Machine-learning estimates, not calculations

Q: What does ML-predicted HSE06 give for interstitial Cr adjacent to the Hf-on-In substitution in bixbyite In2O3 (space group Ia-3) (remark: shallow levels aren't counted)?
A: The ε(+4/+3) referenced to the valence band edge is 0.96 eV.

Q: What does ML-estimated HSE06 give for the 1NN complex of Sn substituting for Hf with Mg on the Si sublattice in HfSiO4 (space group I41/amd) (remark: shallow levels aren't counted)?
A: The transition level above valence band (-2/-4) is 5.99 eV.

Task: estimate the ML-estimated HSE06 result for the C_i defect and interstitial Li side by side in zincite (ZnO) (remark: shallow levels aren't counted).
Answer: transition level for +2/+1 relative to the VBM 1.14 eV

Task: estimate the ML-estimated HSE06 result for the first-neighbour pair formed by substitutional P on the O site and an interstitial F atom in monoclinic ZrO2 (space group P21/c) (remark: shallow levels aren't counted).
Answer: transition level above valence band (0/-2) 3.22 eV

Q: What does ML-estimated HSE06 give for the Al_Si-Pd_Si pair in silicon (remark: shallow levels aren't counted)?
A: The +1/0 charge-state transition energy above the VBM is 0.38 eV.

Q: What does ML-predicted HSE06 give for a complex of an interstitial C atom and Ta occupying one Ga site at nearest-neighbour separation in wurtzite GaN (remark: shallow levels aren't counted)?
A: The ε(+2/+1) − E_V is 1.74 eV.

Q: What does ML-HSE06 give for B at an Al site paired with a Ca_Al substitution in α-Al2O3 (remark: shallow levels aren't counted)?
A: The (-1/-3) level measured from the valence band maximum is 7.74 eV.

Task: estimate the ML-HSE06 result for a complex of tin at a copper site and tellurium in place of one oxygen atom in Cu2O (space group Pn-3m) (remark: shallow levels aren't counted).
Answer: ε(+1/0) referenced to the valence band edge 1.59 eV

Q: What does ML-predicted HSE06 give for one As atom in place of a host N atom immediately neighbouring the Mn_Al substitutional defect in w-AlN (remark: shallow levels aren't counted)?
A: The ε(0/-1) above the valence band maximum is 3.01 eV.

Q: What does estimated HSE06 give for a complex of substitutional Ge on the C sublattice and interstitial C in 4H-SiC (space group P63mc) (remark: shallow levels aren't counted)?
A: The transition level above valence band (+2/+1) is 1.37 eV.

Q: What does ML-predicted HSE06 give for an Al_La substitution paired with substitutional P on the La sublattice in hexagonal La2O3 (space group P-3m1) (remark: shallow levels aren't counted)?
A: The E(+2/0) − E_VBM is 3.79 eV.

Q: What does ML-estimated HSE06 give for Al on Zr's site next to a vacancy of O in HfZrO4 (space group Pc) (an ordered alloy) (remark: shallow levels aren't counted)?
A: The transition level above valence band (-1/-3) is 5.4 eV.